Crystal	Space group	Case	Method	Remark	Result
Lu6Ge4O17	P2/c	Lu migration by the vacancy mechanism, charge: 3, path: the easiest	ML-r²SCAN on a learned potential's paths	-	migration barrier 1.81 eV
Sr₃GeBr₄ClF₃	Cmmm	-	ML-r2SCAN	-	electronic permittivity 3.30
TiN(001)/HfSi₂(101)	-	-	ML-r²SCAN+rVV10	this method failed a lab check	work of separation 1.61 J/m²
SrCaUWO₈	P3	-	ML-r2SCAN	-	hole mass 5.3 m_e